Estimates for ideal, clean interfaces

Compound; Functional; Work of separation [J/m2]
LaH2(111)/PtTe(0001) stack; ML-estimated r²SCAN+rVV10; 1.98
PrOBr(001)/ZnCl2(100) stack; ML-estimated r²SCAN+rVV10; 0.3
hexagonal CuAlO2(11-20)/SrCO3(001) stack; ML-estimated r²SCAN+rVV10; 1.22
Pm-3m NdCd(111) on P63/mmc Dy(0001); ML-estimated r²SCAN+rVV10; 2.09